Rough figures, taken from calculations and perturbed at random

| Crystal | Symmetry | System | Method | Remark | Result |
|---|---|---|---|---|---|
| hafnon, HfSiO4 | - | B on the Si sublattice adjacent to B at a site normally held by Si | approximate HSE06 | the host may rearrange around B_Si–B_Si(0) | binding energy in the neutral charge state 0.5 eV |
| orthorhombic Si2N2O | - | F on O's site next to a vacancy of N | approximate HSE06 | F_O–v_N(0) can rearrange into a lower defect; F_O–v_N can rearrange into a lower defect; the host may rearrange around F_O(0); v_N(0) can rearrange into a lower defect; v_N can rearrange into a lower defect | E_B (neutral) 2.88 eV |
| baddeleyite-type HfO2 | - | Sn substituting for Hf directly beside Sn on the Hf sublattice | approximate HSE06 | - | association energy for Sn_Hf(0) + Sn_Hf(+1) → Sn_Hf–Sn_Hf(+1) 0.05 eV |
| litharge-type SnO | - | nearest-neighbour configuration of substitutional In on the Sn site and the Na-on-Sn substitution | approximate HSE06 | - | binding energy at E_F = the valence band's top 0.14 eV |
| diamond cubic Si | Fd-3m | B on the Si site next to substitutional B on the Si sublattice | approximate HSE06 | - | binding energy (attraction positive) for B_Si(-1) + B_Si(-1) + 2 h⁺ → B_Si–B_Si(0) -0.8 eV |
| theta-Al2O3 | C2/m | Ga replacing an Al atom paired with a V_Al vacancy | approximate HSE06 | - | charge-conserving binding energy for Ga_Al(0) + v_Al(-2) → Ga_Al–v_Al(-2) 0.36 eV |
| 4H-SiC | - | Cl occupying one C site and the As_Si substitutional defect on neighbouring sites | approximate HSE06 | - | binding energy with the Fermi level at mid-gap -0.28 eV |
| α-quartz SiO2 | - | As substituting for Si adjacent to the O interstitial | approximate HSE06 | - | defect-pair binding energy for As_Si(+1) + O_i(0) → As_Si–O_i(+1) 0.24 eV |